Surrogate-model predictions for known or invented materials (not simulated directly).

Formula & Symmetry & System & Method & Result \\
\hline
Sc$_{2}$Ti$_{3}$Sn$_{3}$ & P6$_{3}$/mcm & - & ML-DFT (r2SCAN) & formation energy with SOC -0.50 eV per atom \\
CuEuPS$_{4}$ & I4$_{1}$/acd & - & ML-DFT (r2SCAN) & saturation magnetization 0.544 T \\
La$_{3}$Y$_{2}$Cr$_{2}$MoO$_{12}$ & P2$_{1}$/m & - & ML-r2SCAN+U & electron effective mass along the c axis 4.2 mₑ \\
Mg3SnRu6Au4 & P-3m1 & - & ML-DFT (r2SCAN) & ρλ 14.5 ×10⁻¹⁶ Ω m² \\
tetragonal Ba$_{2}$ZnN$_{2}$(001) covered by rhombohedral MgPdF$_{6}$(01$\bar{1}$2) & - & - & ML-r2SCAN+rVV10 & interface dipole 4.36 eV \\
Cs$_{2}$LuYTe$_{4}$ & P$\bar{3}$m1 & - & ML-r2SCAN+rVV10 shifted to the HSE06 gap & ordinary-ray index of refraction at a wavelength of 589 nm 2.77 \\
FrCu5Mo3O12 & P2/m & at 300 K & ML-DFT (r2SCAN) & phonon frequency below which 90% of the heat is carried 196 cm^-1 \\
La$_{4}$NpTe$_{2}$S & Pbcn & - & ML-r2SCAN+rVV10 & width of the hyperbolic frequency range 0.000 eV \\